Estimated by a model fitted to DFT

At the ML-r2SCAN+rVV10 level, Al (111) deposited on KErTe2 (10-14) (remark: this method failed a lab check: work of separation) shows a work of separation of 0.57 J/m². According to ML-r2SCAN+rVV10, LiTl (111) deposited on GaSb (110) (remark: this method failed a lab check: work of separation) has a work of separation of 1.05 J/m². According to ML-r2SCAN+rVV10, PtCoO2 (01-12) deposited on WSi2 (001) has a work of separation of 3.02 J/m². At the ML-r2SCAN+rVV10 level, Cd (0001) in contact with V2O5 (001) (shcherbinaite structure) (remark: this method failed a lab check: a work of adhesion's change between two substrates) shows a work of separation of 0.63 J/m². According to ML-r2SCAN+rVV10, CaWO4 (112) deposited on CaF2 (111) has a work of separation of 0.93 J/m². According to ML-r2SCAN+rVV10, Pt2Ge3 (100) deposited on Sr2Nb5O9 (001) has a work of separation of 1.46 J/m². At the ML-r2SCAN+rVV10 level, MgH2 (101) deposited on BaCO3 (100) shows a work of separation of 0.77 J/m². At the ML-r2SCAN+rVV10 level, NiAl (110) in contact with C-ended Ti3AlC (001) (antiperovskite structure) (remark: this method has passed no lab check, and failed one on pairs that react) shows a work of separation of 2.88 J/m².